Bi<sub>2</sub>PbS<sub>4</sub>(0001) (R-3m, #166) was studied in ML-r2SCAN+rVV10, where its ionization potential equals 6.46 eV.
The (0001) surface of Si6PoO12 (R-3) was studied in ML-r2SCAN+rVV10, where its ionization potential equals 5.34 eV.
Within ML-r2SCAN, the (101) surface of Cu3Mo2O9 (Pnma) is found to have an ionization potential of 6.91 eV.
Within ML-r2SCAN, the tetragonal RbNaLaTaO5(001) surface (P4/nmm) is found to have an ionization potential of 4.06 eV.
Within ML-r2SCAN, the (31-1) surface of LiInGe2O6 (C2/c) is found to have an ionization potential of 7.43 eV.
CsRbLi<sub>4</sub>H<sub>6</sub>O<sub>6</sub>(10-1) (P-1, #2) was studied in ML-r2SCAN+rVV10, where its ionization potential equals 4.32 eV.
Within ML-r2SCAN, FrAgI<sub>2</sub>(010) (C2/c, #15) is found to have an ionization potential of 5.48 eV.
Within ML-r2SCAN, LiMgRhH<sub>6</sub>(210) (P-43m, #215) is found to have an ionization potential of 6.04 eV.
Within ML-r2SCAN+rVV10, the (110) surface of Mg8Te4BrCl7 (Ibam) is found to have an ionization potential of 5.69 eV.
The (311) surface of SiGe2Se4S2 (P222) was studied in ML-r2SCAN, where its ionization potential equals 5.80 eV.
Within ML-r2SCAN, the (010) surface of K3LaBr6 (P21/c) is found to have an ionization potential of 6.73 eV.
The (110) surface of RhSF (C2/m) was studied in ML-r2SCAN, where its ionization potential equals 6.05 eV.
CSe<sub>2</sub>(101) (I-42d, #122) was studied in ML-r2SCAN, where its ionization potential equals 5.27 eV.
Within ML-r2SCAN+U, the (01-12) surface of Ga4Mo2O9 (P-3c1) is found to have an ionization potential of 5.27 eV.
The (101) surface of KSmMo2O8 (I-4) was studied in ML-r2SCAN (remark: 4f levels left out), where its ionization potential equals 6.37 eV.
the tetragonal RbLi2AsS4(001) surface (I-42m) was studied in ML-r2SCAN+rVV10, where its ionization potential equals 5.23 eV.